These calculated values have been blurred a little, so none is exact

At the approximate HSE06 level, the Si_Hf substitutional defect immediately neighbouring the Li_i defect in monoclinic HfO2 (P21/c) shows a E_B (neutral) of 1.27 eV.
At the approximate HSE06 level, Ca on the Ga site next to Li in place of one Ga atom in wurtzite GaN (remark: the host may rearrange around Ca_Ga–Li_Ga(0)) shows a binding energy associated with Ca_Ga(0) + Li_Ga(0) → Ca_Ga–Li_Ga(0) of 1.78 eV.
According to approximate HSE06, As occupying one Si site adjacent to a vacancy on the C sublattice in 4H-SiC (P63mc) has a binding energy in the neutral charge state of 2.15 eV.
According to approximate HSE06, Cl on O's site next to Sr on Zr's site in m-ZrO2 (remark: the host may rearrange around Cl_O(+3); the host may rearrange around Sr_Zr(0)) has a defect-pair binding energy for Cl_O(+3) + Sr_Zr(0) + h⁺ → Cl_O–Sr_Zr(+4) of 1.04 eV.
At the approximate HSE06 level, W in place of one Hf atom in HfZrO4 (Pc) (an ordered alloy) (remark: some electrons of W_Hf(-3) may be the host's own) shows a location of ε(-1/-3) above the valence band edge of 5.1 eV.